Machine-learning estimates, not calculations

Crystal  Theory  Remark  Work of separation W_sep [J m-2]
Cmcm BaPd(010) on Fm-3m Xe(110)  ML-estimated r²SCAN+rVV10  this method failed a lab check: work of separation  0.15
LaTe(100) deposited on NdSb(100)  ML-estimated r²SCAN+rVV10  -  1.28
Bi2SiO5(100) deposited on hexagonal GaN(11-20)  ML-estimated r²SCAN+rVV10  -  2.67
HfTe2(0001) deposited on Co2FeAl(100)  ML-estimated r²SCAN+rVV10  -  1.52
Pd(100) deposited on LaRh(111)  ML-estimated r²SCAN+rVV10  -  3.5
P63mc ZnO(11-20) on R-3c NdAlO3(11-20)  ML-estimated r²SCAN+rVV10  -  1.41
ScS(100) deposited on SiO2(001) [I-42d]  ML-estimated r²SCAN+rVV10  this method failed a lab check: work of separation  1.36
cubic C(100) deposited on KO(110)  ML-estimated r²SCAN+rVV10  -  0.9
Rh(100) deposited on LaCu2(10-11)  ML-estimated r²SCAN+rVV10  -  3.97
NdSe(100) deposited on Y2BiO2(001)  ML-estimated r²SCAN+rVV10  -  1.36
Nb2C(011) deposited on ThTe(110)  ML-estimated r²SCAN+rVV10  -  2.08
Fm-3m CoSi2(110) on P-31m Ta2N(0001)  ML-estimated r²SCAN+rVV10  -  5.13
PtSe2(0001) deposited on NbB2(11-20)  ML-estimated r²SCAN+rVV10  -  1.06
HfC(100) deposited on Ca3SnO(100)  ML-estimated r²SCAN+rVV10  this method failed a lab check: work of separation  1.3
Fm-3m TiC(100) on Pnma TiB(001)  ML-estimated r²SCAN+rVV10  -  4.92
Cr(110) on top of rock salt-type ZrC(110)  ML-estimated r²SCAN+rVV10  this method has passed no lab check, and failed one on pairs that react  4.49